| compound | symmetry | system | method | remark | result |
|---|---|---|---|---|---|
| palladium in aluminum at 900 K | - | - | ML-r2SCAN meta-GGA | - | free energy of segregation to grain boundaries -0.36 eV |
| orthorhombic Cs3TaTe4 | Pnma | - | ML-r2SCAN+rVV10 | - | bulk modulus 13.0 GPa |
| triclinic C12H12F12 (-121) surface | P-1 | - | ML-r2SCAN+rVV10 | - | ionization energy 7.71 eV |
| trigonal Ge3SSe2 (10-12) surface | P-3m1 | - | ML-r2SCAN+rVV10 | - | work function 4.35 eV |
| tetragonal Hg5In2S8 | I-4m2 | cerium substituting for indium, Δμ at the growth limit of lowest defect ΔHf | ML-r2SCAN+rVV10 with HSE06 band edges | further charges may be stable | formation energy with Fermi level in mid gap 0.91 eV |
| tetragonal Co4Rh (231) surface | I4/m | - | ML-r2SCAN meta-GGA | - | surface energy 2.45 J/m2 |
| monolayer antimonene on Cr(110) | - | - | ML-r2SCAN+rVV10 | - | unrelaxed work of separation 1.81 J/m² |
| hexagonal B2V | P6/mmm | - | ML-r2SCAN, quasi-harmonic to first order | - | mean linear thermal expansion at 300 K by r2SCAN 6.0 10⁻⁶/K |